Properties predicted by machine learning for possibly hypothetical materials (not simulated directly).

Task: estimate the ML-r2SCAN+rVV10 result for V(110) on CaO(001) (rock salt structure).
Answer: spacing 2.38 Å

Task: estimate the ML-r2SCAN+rVV10 result for Ce(111) on a NaCl(110) (rock salt structure) substrate.
Answer: spacing 2.78 Å

Q: What does ML-r2SCAN+rVV10 give for AgMg(110) on a BaWO₄(001) (scheelite structure) substrate?
A: The spacing is 2.14 Å.

Task: estimate the ML-r2SCAN+rVV10 result for Mo(110) on Sn-ended SrSnO3(010) (orthorhombic perovskite structure).
Answer: spacing 1.48 Å